Estimated by a model fitted to DFT

With ML-predicted r2SCAN+rVV10, we obtain for P21/c MoO2(10-1) on Fd-3m MgCu2(111) a work of separation of 2.3 J/m².

Calculations on tetragonal Ba4Sb2O(001) with a cubic Cu3Au(100) overlayer with ML-predicted r2SCAN+rVV10 (remark: this method failed a lab check: work of separation) yield a work of separation of 1.31 J/m².

Calculations on half-Heusler NdPdBi(110) with a C15 YPt2(110) overlayer with ML-predicted r2SCAN+rVV10 (remark: this method failed a lab check: work of separation) yield a work of separation of 2.35 J/m².

Calculations on L12 VIr3(100) with a monoclinic TaTe2(20-1) overlayer with ML-predicted r2SCAN+rVV10 yield a work of separation of 1.98 J/m².

With ML-predicted r2SCAN+rVV10, we obtain for F-43m CuI(110) on Fm-3m Rb2O(111) a work of separation of 0.32 J/m².

With ML-predicted r2SCAN+rVV10, we obtain for β-YSF(10-10) with a cubic ScSb(100) overlayer (remark: this method failed a lab check: work of separation) a work of separation of 0.39 J/m².

With ML-predicted r2SCAN+rVV10, we obtain for rhombohedral Tl2O(0001) with an orthorhombic Ag2SeO4(001) overlayer a work of separation of 0.57 J/m².

Calculations on F-43m ZnSe(110) on Fd-3m MgAl2O4(100) with ML-predicted r2SCAN+rVV10 yield a work of separation of 1.54 J/m².

Calculations on C15 ScNi2(100) with a hexagonal Mn5Ge3(10-10) overlayer with ML-predicted r2SCAN+rVV10 yield a work of separation of 3.3 J/m².

Calculations on P42/nmc ZrO2(001) on P4/nmm AgLaOS(001) with ML-predicted r2SCAN+rVV10 yield a work of separation of 0.73 J/m².

With ML-predicted r2SCAN+rVV10, we obtain for P-3m1 Ti2O(10-10) on Pnma Co2Si(001) a work of separation of 4.92 J/m².

Calculations on I222 Ag2BaSnSe4(010) on Pnma SrCaSi(001) with ML-predicted r2SCAN+rVV10 yield a work of separation of 1.32 J/m².

With ML-predicted r2SCAN+rVV10, we obtain for orthorhombic PbO(100) with a trigonal Ag2F(10-10) overlayer (remark: this method failed a lab check: work of separation) a work of separation of 0.7 J/m².

Calculations on hexagonal C(0001) with a tetragonal BaNb4O6(001) overlayer with ML-predicted r2SCAN+rVV10 yield a work of separation of 0.78 J/m².

Calculations on rhombohedral NiS(02-21) with a monoclinic ZrTe3(10-1) overlayer with ML-predicted r2SCAN+rVV10 yield a work of separation of 0.65 J/m².

With ML-predicted r2SCAN+rVV10, we obtain for R-3m PdCoO2(0001) on P42/mnm TaO2(110) a work of separation of 2.71 J/m².

With ML-predicted r2SCAN+rVV10, we obtain for palmierite-type Ba3V2O8(0001) with a hexagonal MoN(11-20) overlayer (remark: this method failed a lab check: work of separation) a work of separation of 1.23 J/m².

With ML-predicted r2SCAN+rVV10, we obtain for Fm-3m Ni(111) on P21/c MoO2(010) a work of separation of 1.78 J/m².

With ML-predicted r2SCAN+rVV10, we obtain for orthorhombic FeSe2(101) with a cubic GaAs(110) overlayer a work of separation of 0.8 J/m².

Calculations on monoclinic ZnV2O6(001) with a fcc Th(100) overlayer with ML-predicted r2SCAN+rVV10 (remark: this method failed a lab check: work of separation) yield a work of separation of 3.27 J/m².

With ML-predicted r2SCAN+rVV10, we obtain for monoclinic BiSe2(100) with a cubic FeNi3(100) overlayer (remark: this method failed a lab check: work of separation) a work of separation of 2.69 J/m².

With ML-predicted r2SCAN+rVV10, we obtain for Fm-3m ZrB12(111) on P6/mmm La10Si8O3(10-10) a work of separation of 3.31 J/m².

Calculations on MAX-phase V2GaC(0001) with a hexagonal C(0001) overlayer with ML-predicted r2SCAN+rVV10 yield a work of separation of 2.21 J/m².

With ML-predicted r2SCAN+rVV10, we obtain for P63/mmc Be(0001) on Pnma PdGe(101) a work of separation of 2.51 J/m².

Calculations on orthorhombic LaAsTe(101) with a tetragonal BaWO4(001) overlayer with ML-predicted r2SCAN+rVV10 yield a work of separation of 0.55 J/m².

Calculations on the Al3Sc(111)/rutile-type SiO2(110) interface with ML-predicted r2SCAN+rVV10 (remark: this method failed a lab check: a work of adhesion's change between two substrates) yield a work of separation of 1.25 J/m².

Calculations on orthorhombic GeS(100) with a brownmillerite Ba2In2O5(100) overlayer with ML-predicted r2SCAN+rVV10 yield a work of separation of 1.09 J/m².

Calculations on C2/m NbAs2(001) on C2/m Nb2Se(100) with ML-predicted r2SCAN+rVV10 yield a work of separation of 2.73 J/m².

With ML-predicted r2SCAN+rVV10, we obtain for tetragonal CuGaS2(101) with a hexagonal Co(0001) overlayer (remark: this method failed a lab check: work of separation) a work of separation of 1.91 J/m².

Calculations on monoclinic MgWO4(010) with a tetragonal BaTiO3(110) overlayer with ML-predicted r2SCAN+rVV10 yield a work of separation of 0.85 J/m².

Calculations on tetragonal Ca4Sb2O(001) with a hexagonal MoS2(0001) overlayer with ML-predicted r2SCAN+rVV10 yield a work of separation of 0.43 J/m².

Calculations on the Ca(001)/Li2CO3(001) interface with ML-predicted r2SCAN+rVV10 (remark: this method failed a lab check: a work of adhesion's change between two substrates) yield a work of separation of 0.62 J/m².